Output of a DFT surrogate

[ML-r2SCAN+rVV10] Y4Zn3Cu3O12 in P-1: isotropic average of the lattice thermal conductivity tensor at room temperature without isotopic disorder (phonon Boltzmann equation, r2SCAN meta-GGA) = 5.2 W/m·K